Predictions of a model fitted to DFT for possibly hypothetical materials:

When amorphous Hf87Ti7Te6 oxide is calculated with ML-r²SCAN+rVV10 (remark: a learned potential made the glass), the density is 8.87 g/cm³. We ran ML-r²SCAN on C26H32N2O8 (No. 136) and found that its electronic permittivity is 2.67. When amorphous Si0.65Y0.25Ta0.1Ox is calculated with an ML model of a learned potential, the density is 3.50 g/cm³. When a NaPr2OsO6(10-1) slab (No. 14) (from the bulk band edges) is calculated with ML-HSE06 (remark: 4f levels left out), the ionization energy is 5.42 eV. We ran ML-r²SCAN on Mg8B2S5O6 (Fddd) and found that its electronic permittivity by r2SCAN is 3.81. When ScAl5 (No. 191) is calculated with ML-PBEsol, the phonon-limited resistivity at 300 K is 13.0 μΩ cm. We ran ML-HSE06 on the point defect Zr_La in La2O3 (No. 206) (remark: further charges may be stable) and found that its transition level above valence band (0/-1) is 4.77 eV. We ran ML-r²SCAN+rVV10 on CoTeS2 (No. 11) (remark: without LO-TO splitting) and found that its top optical phonon is 397 cm-1.